Surrogate-model predictions

We ran ML-estimated r2SCAN+rVV10 on Pm-3m AuZn (110) on a Pnnm OsAs2 (010) substrate (remark: this method failed a lab check: work of separation) and found that its work per unit area to separate the interface into two free surfaces is 1.7 J m⁻².
We ran ML-estimated r2SCAN+rVV10 on Fd-3m YPt2 (111) on a Pm-3m Pd3Sn (111) substrate and found that its work per unit area to separate the interface into two free surfaces is 3.31 J m⁻².
We ran ML-estimated r2SCAN+rVV10 on Pm-3n Mo3Ge (111) on an I41md TaP (101) substrate and found that its work per unit area to separate the interface into two free surfaces is 4.01 J m⁻².
We ran ML-estimated r2SCAN+rVV10 on Fm-3m ErSb (100) on a Pa-3 PtAs2 (100) substrate (remark: this method failed a lab check: work of separation) and found that its work per unit area to separate the interface into two free surfaces is 1.4 J m⁻².